Estimates for ideal, clean interfaces

ML-r2SCAN+rVV10 gives tetragonal tantalum dioxide (100) on top of cubic titanium nitride (100) a work of separation W_sep of 1.8 J/m². ML-r2SCAN+rVV10 gives orthorhombic Nb₅B₆(010) on top of tetragonal titanium aluminide (001) a work of separation W_sep of 4.5 J/m². ML-r2SCAN+rVV10 predicts that P-6m2 NbN(10-10) on Cmce Ga(100) has a work of separation W_sep of 1.2 J/m². ML-r2SCAN+rVV10 predicts that I4/mcm Ta2B(211) on Fm-3m NaBr(100) (remark: this method failed a lab check: work of separation) has a work of separation W_sep of 0.7 J/m². ML-r2SCAN+rVV10 gives orthorhombic SrNbO₃(100) on top of double perovskite tricalcium tungstate (010) (remark: this method failed a lab check: work of separation) a work of separation W_sep of 2.8 J/m². ML-r2SCAN+rVV10 gives Fm-3m Ca(111) on Pmmn RuB2(100) a work of separation W_sep of 2.5 J/m². ML-r2SCAN+rVV10 gives rhombohedral Pt₃Te₄(0001) on top of rhombohedral KNdTe₂(101̄4) (remark: this method failed a lab check: work of separation) a work of separation W_sep of 0.4 J/m². ML-r2SCAN+rVV10 gives Fm-3m Pt(110) on I41/amd Sn(100) a work of separation W_sep of 3.7 J/m². ML-r2SCAN+rVV10 predicts that rhombohedral PdCoO₂(011̄2) on top of orthorhombic Sr₃P₄(010) (remark: this method failed a lab check: work of separation) has a work of separation W_sep of 1.3 J/m². ML-r2SCAN+rVV10 gives rhombohedral boron subarsenide (101̄1) on top of monoclinic zirconium trisulfide (001) a work of separation W_sep of 1.4 J/m². ML-r2SCAN+rVV10 gives tetragonal molybdenum disilicide (001) on top of cubic yttrium dititanate (100) (remark: this method failed a lab check: work of separation) a work of separation W_sep of 1.6 J/m². ML-r2SCAN+rVV10 gives trigonal silica(101̄0) on top of monoclinic tantalum oxynitride (100) a work of separation W_sep of 3.6 J/m².